Estimates from a network trained on simulations for materials that may not exist (not simulated directly).

We ran ML-DD-RSH-CAM on P on B's site in CsKNaBP2 (P4/nmm) (remark: further charges may be stable) and found that its donor level (+/0) above E$_v$ is 0.9 eV. We ran ML-DFT (r2SCAN) on Co$_2$Ni$_6$Ag (No. 59) and found that its estimated bandgap energy is 0.0 eV. When amorphous Hf54Fe46 at 2.531 g/cm³ is calculated with ML-r²SCAN+rVV10 (remark: a learned potential made the glass), the ΔE$_{form}$ is 0.1 eV atom⁻¹. We ran ML-DFT (r2SCAN) on the (110) facet of ZnGeAs$_2$ (zinc germanium arsenide) (No. 122) and found that its IP is 5.2 eV. We ran ML-DFT (r2SCAN) on Ca$_2$La$_{17}$ (No. 166) and found that its plasma frequency is 1.9 eV. When amorphous Ge44Sb8Ga48 is calculated with an ML model of a learned potential, the ρ$_{mass}$ is 4.9 g/cm^3. We ran ML-r²SCAN+rVV10 on amorphous P$_{24}$La$_{6.4}$O$_{69.6}$ (remark: a learned potential made the glass) and found that its ΔE$_{form}$ is -2.7 eV atom⁻¹. We ran ML-r²SCAN+rVV10 on bilayer CuTe$_2$F (remark: this method failed a lab check) and found that its ideal work of separation is 0.40 J/m². When the β-Al$_{0.25}$In$_{0.25}$Ga$_{1.5}$O$_3$–β-Ga$_{1.25}$Al$_{0.75}$O$_3$ heterointerface, coherently strained to (001)-oriented β-Al$_{0.75}$In$_{0.25}$GaO$_3$ is calculated with an ML model of a dielectric-dependent hybrid + spin-orbit coupling (remark: this method failed a lab check), the E$_c$(second layer) - E$_c$(first layer) is 0.6 eV. We ran ML-DFT (r2SCAN) on the Sr$_5$Si$_3$–4H-SiC(000$\bar{1}$) interface and found that its γ$_{int}$ is 1.6 J/m². When Hf$_2$Ir$_3$Al (No. 194) is calculated with ML-hybrid DFT (HSE06), the estimated bandgap energy is 0.0 eV. We ran ML-r²SCAN with HSE06 band edges on interstitial O in AlRhO3 (R-3) (remark: further charges may be stable) and found that its donor level (+/0) above E$_v$ is 0.6 eV. When the monoclinic MoTe$_2$(001)/cubic LaAlO$_3$(110) interface is calculated with ML-r²SCAN+rVV10 with HSE06 band edges (remark: this method failed a lab check), the Schottky barrier to the conduction band is 2.2 eV. We ran ML-HSE06 + spin-orbit coupling on AlAs0.625P0.375/In0.0625Al0.5625Ga0.375As0.75P0.25 on GaAs(001) (remark: this method failed a lab check) and found that its E$_v$(first layer) - E$_v$(second layer) is -0.3 eV. When TaNbMn2 (Fm-3m) is calculated with ML-DFT (r2SCAN), the compression modulus is 254 GPa. We ran ML-r²SCAN+rVV10 on the Rh(111)/1L-PbI$_2$ junction and found that its unrelaxed work of adhesion is 0.7 J/m². We ran ML-r²SCAN+rVV10 on B1 ThSe(100)/trigonal HfS$_2$(0001) (remark: this method failed a lab check) and found that its work of separation W$_{sep}$ is 1.2 J/m². We ran ML-hybrid DFT (HSE06) on Co4Ag7Te5Se2 (Pnma) and found that its estimated bandgap energy is 0.7 eV. We ran ML-r²SCAN+rVV10 on CdInAlTe$_4$ (No. 82) (at 300 K) and found that its phonon thermal conductivity of the isotopically pure crystal is 3.2 W m⁻¹ K⁻¹. We ran ML-hybrid DFT (HSE06) on amorphous Al52Si48 oxynitride with 10% N (remark: a learned potential made the glass) and found that its estimated bandgap with tail states is 4.8 eV. We ran ML-r²SCAN+rVV10 with HSE06 band edges on a film of trigonal BaMg$_2$Sb$_2$(0001) on triclinic Bi$_4$O$_7$(010) and found that its E$_v$(film) - E$_v$(substrate) is 1.7 eV. We ran ML-r²SCAN+rVV10 with HSE06 band edges on a N dopant on a S site (NS) in BaPdS (No. 109) (remark: further charges may be stable) and found that its acceptor level (0/-) above E$_v$ is 0.9 eV. We ran ML-r²SCAN and r²SCAN+rVV10 on SrAu$_2$SnS$_4$ (No. 8) and found that its static dielectric constant κ is 12. We ran an ML model of the study of adsorption in HSE06+D4 (starting from r²SCAN+rVV10's structures) on a Mg$_3$Zn$_2$(110) slab (No. 71) and found that its E$_{ads}$ of CO (HSE06+D4) is -0.5 eV. We ran ML-DFT (r2SCAN) on Sc$_2$Pb (No. 62) and found that its estimated bandgap energy is 0.0 eV. When Gd$_2$Mg$_{19}$ZrHg$_3$O$_{30}$ (No. 14) is calculated with ML-hybrid DFT (HSE06), the static dielectric constant κ is 14. We ran ML-DFT (r2SCAN) on the (110) facet of Na$_2$Cr$_2$O$_7$ (sodium bichromate) (No. 2) and found that its surface energy γ is 0.2 J/m². We ran ML-DFT (r2SCAN) on the (101) surface of LuBiO3 (C2/c) and found that its surface energy γ is 0.8 J/m². When Y$_5$Ge$_4$ (No. 62) is calculated with ML-DFT-PBEsol, the room-temperature resistivity is 179 μΩ-cm. When amorphous GeSiAsSe (atomic ratio Ge:Si:As:Se = 14:12:19:55) is calculated with ML-r²SCAN+rVV10 (remark: a learned potential made the glass), the Young's modulus is 17 GPa. We ran ML-DFT (r2SCAN) on a neutral vacant Y site (VY) in Fe$_2$Y$_2$Ge (No. 164) (Y-rich) and found that its E$_{form}$ is 2.5 eV. When Nb3Au on amorphous Al2O3 is calculated with ML-DFT (r2SCAN) (remark: a learned potential made the glass), the unrelaxed W$_{sep}$ is 1.7 J/m².